ML-r2SCAN meta-GGA predicts that amorphous Fe60B29Ni11 (remark: a learned potential made the glass; the modulus is about 15% above a fully relaxed glass's) has a Young's modulus of elasticity of 193 GPa.

ML-r2SCAN+rVV10 gives a-Ge$_{26}$Si$_{26}$Te$_{29}$S$_{19}$ (remark: a learned potential made the glass) a Young's modulus of elasticity of 31.6 GPa.

ML-r2SCAN+rVV10 gives a-(B$_{2}$O$_{3}$)$_{0.22}$(HfO$_{2}$)$_{0.378}$(GeO$_{2}$)$_{0.232}$(SiO$_{2}$)$_{0.171}$ (remark: a learned potential made the glass) a Young's modulus of elasticity of 69 GPa.

ML-r2SCAN+rVV10 gives a-Ge$_{29}$Si$_{30}$Se$_{16}$S$_{25}$ (remark: a learned potential made the glass) a Young's modulus of elasticity of 43.0 GPa.

ML-r2SCAN+rVV10 predicts that a-Si$_{0.84}$B$_{0.16}$O$_{0.38}$N$_{1.027}$ (remark: a learned potential made the glass) has a Young's modulus of elasticity of 201 GPa.

ML-r2SCAN+rVV10 gives amorphous Sr74Sn15Nb11 oxide (remark: a learned potential made the glass) a Young's modulus of elasticity of 62 GPa.

ML-r2SCAN meta-GGA gives amorphous Co72Nb9Fe19 (remark: a learned potential made the glass; the modulus is about 15% above a fully relaxed glass's) a Young's modulus of elasticity of 160 GPa.

ML-r2SCAN+rVV10 predicts that a-Ge$_{11}$Sb$_{14}$Te$_{75}$ (remark: a learned potential made the glass) has a Young's modulus of elasticity of 20.6 GPa.

ML-r2SCAN+rVV10 predicts that a-Si$_{40}$P$_{17}$N$_{19}$H$_{24}$ (2.728 g/cc) (remark: a learned potential made the glass) has a Young's modulus of elasticity of 147 GPa.

ML-r2SCAN+rVV10 gives a-Ge$_{0.85}$Lu$_{0.15}$O$_{0.77}$N$_{0.77}$ (remark: a learned potential made the glass) a Young's modulus of elasticity of 107 GPa.

ML-r2SCAN+rVV10 gives amorphous Te83Ge17 oxide (remark: a learned potential made the glass) a Young's modulus of elasticity of 47.6 GPa.

ML-r2SCAN+rVV10 predicts that a-(SiO$_{2}$)$_{0.758}$(Y$_{2}$O$_{3}$)$_{0.18}$(Al$_{2}$O$_{3}$)$_{0.062}$ (remark: a learned potential made the glass) has a Young's modulus of elasticity of 84 GPa.